ML estimates for possibly hypothetical materials:

With ML-r2SCAN, we obtain for largely disordered Zr3Pt on amorphous HfO2 (remark: a learned potential made the glass) a unrelaxed work of separation of 3.89 J/m².
Calculations on Ba$_{2}$CuAlS$_{4}$ [P2$_{1}$/m] with ML-HSE06 yield an electronic permittivity of 5.01.
With ML-r2SCAN, we obtain for Y$_{3}$MnCo$_{8}$ [R3m] a plasma frequency of 2.88 eV.
With ML-r2SCAN, we obtain for non-crystalline Co–Ta–B (82 at.% Co, 5 at.% Ta and 13 at.% B) (remark: a learned potential made the glass) a density of 9.32 g/cm³.
Calculations on Ta2Co on c-BN(110) with ML-r2SCAN with HSE06 band edges (remark: this method failed a lab check) yield an electron barrier of 3.04 eV.
With ML-r2SCAN, we obtain for CaSn$_{2}$ [P6$_{3}$/mmc] a phonon-limited resistivity at 300 K of 42.6 μΩ cm.
Calculations on BaV$_{2}$O$_{4}$ [Cm] with ML-r2SCAN+U and HSE06 yield a static permittivity of 16.4.
Calculations on AgNbO3/PbTiO3 on PrScO3(001) with an ML model of a dielectric-dependent hybrid + SOC (remark: this method failed a lab check) yield an electron barrier from the first layer into the second of 0.40 eV.
With ML-r2SCAN with HSE06 band edges, we obtain for TiZn$_{2}$ deposited on α-Ga$_{2}$O$_{3}$(0001) (remark: this method failed a lab check) an electron barrier of 0.19 eV.
Calculations on C$_{24}$H$_{30}$Cl$_{2}$N$_{2}$O$_{6}$ [P$\bar{1}$] with ML-r2SCAN+rVV10 yield a hole mass of 10.5 m_e.
With ML-r2SCAN+U, we obtain for DyAlFeCuO$_{5}$ [R3m] an energy of formation of -2.59 eV/atom.
Calculations on glassy Sb–Te–S (45 at.% Sb, 29 at.% Te and 26 at.% S) with ML-r2SCAN+rVV10 (remark: a learned potential made the glass) yield a density of 5.22 g/cm³.
With ML-DD-RSH-CAM, we obtain for a lithium substitutional on calcium (Li$_{Ca}$) in PbCl2-type CaF$_{2}$ (remark: further charges may be stable) a transition level above valence band (0/-1) of 3.24 eV.
With ML-r2SCAN, we obtain for Cd3InAl2As3S3 [Pmm2] an estimated band gap of 1.09 eV.
Calculations on CaCu(SO$_{3}$)$_{2}$ [C2/c] with ML-r2SCAN and HSE06 yield an electronic permittivity of 3.02.
Calculations on Pu$_{2}$PCl$_{2}$ [R$\bar{3}$m] with ML-r2SCAN+rVV10 yield a shear modulus of 17.4 GPa.
Calculations on crystalline NbRh on top of a-HfO$_{2}$ with ML-r2SCAN (remark: a learned potential made the glass; this method failed a lab check) yield an effective work function of 4.07 eV.
Calculations on TiCo$_{4}$In$_{3}$ [I4/mmm] with ML-r2SCAN yield a bulk modulus of 129 GPa.
With ML-r2SCAN, we obtain for ThZrN2Se [P21/m] a mean electron mass of 0.99 m_e.
With ML-r2SCAN, we obtain for the (511) facet of CsWF$_{7}$ [Pa$\bar{3}$] (from the bulk band edges) an ionization energy of 9.71 eV.
Calculations on Co$_{2}$NiGa [Cmcm] with ML-HSE06 yield an estimated band gap of 0.00 eV.
Calculations on ScLi3C4 [Pm-3m] with ML-PBEsol + SOC yield a phonon-limited resistivity at 300 K of 16.8 μΩ cm.
Calculations on Cu3Sb [P63/mmc] with ML-r2SCAN yield a phonon-limited resistivity at 300 K of 15.4 μΩ cm.
With ML-HSE06, we obtain for an aluminum substitutional on germanium (Al$_{Ge}$) in Ca$_{2}$GeS$_{4}$ [Pa$\bar{3}$] (remark: further charges may be stable) a transition level above valence band (0/-1) of 0.67 eV.
With ML-r2SCAN, we obtain for CsAlS$_{2}$ [R$\bar{3}$m] an estimated band gap of 2.89 eV.
Calculations on Pnma LaYO3(100) on R-3m RbLaS2(10-14) with ML-r2SCAN+rVV10 with HSE06 band edges yield a valence offset (film less substrate) of -1.08 eV.
Calculations on amorphous As11Ge9Se61S19 with ML-r2SCAN+D3 (remark: a learned potential made the glass) yield a formation energy of -0.03 eV/atom.
With ML-HSE06 + SOC, we obtain for a Hg$_{0.1875}$Mg$_{0.8125}$S$_{0.75}$Te$_{0.25}$/InP heterostructure (substrate: In$_{0.1875}$Al$_{0.8125}$P(001)) (remark: this method failed a lab check) an electron barrier from the first layer into the second of -0.11 eV.
Calculations on glassy Al$_{0.44}$Si$_{0.29}$Y$_{0.27}$O$_{x}$ with ML-r2SCAN+rVV10 (remark: a learned potential made the glass) yield a density of 3.53 g/cm³.
Calculations on palladium vacancy hopping in PdIrTe$_{4}$ [P2/m] (path: the easiest) with ML-r2SCAN on a learned potential's paths yield a migration barrier of 1.86 eV.
With ML-r2SCAN, we obtain for amorphous Sc56Si35Ti9 oxynitride with 40% N (remark: a learned potential made the glass) a formation energy of -2.53 eV/atom.
With ML-r2SCAN with HSE06's shift, we obtain for glassy Si$_{0.54}$Ba$_{0.46}$O$_{x}$ (remark: a learned potential made the glass; this method failed a lab check) an estimated Tauc gap of 5.89 eV.